Rough figures, taken from calculations and perturbed at random.

Method: approximate r²SCAN; property: E_mig for 3D diffusion; structure: N interstitial migration in zircon-type ZrSiO4 (-3 charge state); value: about 1.90 eV.
The E_mig for 3D diffusion that approximate r²SCAN assigns to Pd migration by the vacancy mechanism in Ag (Fm-3m, fcc, on Ag's site, paired with a vacancy of Ag) is about 1.06 eV.
Property: E_mig for 3D diffusion; system: Pd migration by the interstitial mechanism in BN (F-43m, zinc-blende, charge +2, unpaired electrons: 2) (remark: If the spin changes on the way, to 0 unpaired electrons, the barrier in r2SCAN could be as low as 2.29 eV; In HSE06 the form with 0 unpaired electrons is 0.10 eV lower, and its own barrier is 2.36 eV); approximate HSE06 value: about 2.19 eV.
In approximate r²SCAN, the E_mig for 3D diffusion associated with O migration by the vacancy mechanism in Si (Fd-3m, diamond-cubic, on Si's site, paired with a vacancy of Si, charge 0, unpaired electrons: 2) (remark: If the spin changes on the way, to 0 unpaired electrons, the barrier in r2SCAN could be as low as 1.97 eV; If the spin changes on the way, to 0 unpaired electrons, the barrier in HSE06 could be as low as 2.16 eV; In r2SCAN, in the smaller cell, this record's own spin lies at only 1.89 eV at the highest saddle of the path with 0 unpaired electrons) is 2.6 eV.
[approximate r²SCAN] The migration barrier height along [0 0 1] for P interstitial migration in ordered ferroelectric Hf0.5Zr0.5O2 (-1 charge state) is about 0.20 eV.
Using approximate HSE06, we find that the migration barrier height along [0 1 0] for vacancy-assisted diffusion of substitutional Sr on Zr sites in monoclinic zirconia (-6 charge state) (remark: The guest and the vacancy have formal charges of one sign, so they may repel, and be kept together only by the definition) is 2.9 eV.
Note that the approximate HSE06 migration barrier height along [0 1 0] for Ge migration by the interstitial mechanism in InGaZnO4 (P2/m, ordered crystalline, charge +2) is 1.97 eV.
The E_mig for 3D diffusion obtained with approximate HSE06 for N migration by the interstitial mechanism in GeO2 (P42/mnm, rutile, charge +1) is about 1.1 eV.
If you need the (0 0 1) in-plane migration barrier for F interstitial migration in corundum alumina (+1 charge state) (remark: At the highest saddle the closed shell isn't the lowest electronic state), approximate HSE06 gives 2.62 eV.
Approximate HSE06 puts the migration barrier height along [0 0 1] for Hf migration by the interstitial mechanism in ZrSiO4 (I41/amd, zircon-type, charge +2) (remark: In r2SCAN a form with the displaced host atom further from the guest, or the host further rearranged, lies up to 0.1 eV below the lowest compact form) at 0.8 eV.
Entry for Be migration by the interstitial mechanism in InP (F-43m, zinc-blende, charge +2): approximate r²SCAN E_mig for 3D diffusion = about 1.2 eV.
For Zr interstitial migration in zincblende boron nitride (+2 charge state), the E_mig for 3D diffusion at the approximate HSE06 level of theory is 3.71 eV.
The approximate HSE06 data give the migration barrier height along [0 0 1] for In interstitial migration in rutile tin dioxide (+3 charge state) as 0.82 eV.
The approximate r²SCAN E_mig for 3D diffusion for vacancy-assisted diffusion of substitutional Hf on Ga sites in zincblende gallium arsenide (-2 charge state) is about 2.09 eV.
Property: E_mig for 3D diffusion; system: F migration by the interstitial mechanism in Ti (P63/mmc, hcp); approximate r²SCAN value: 1.5 eV.
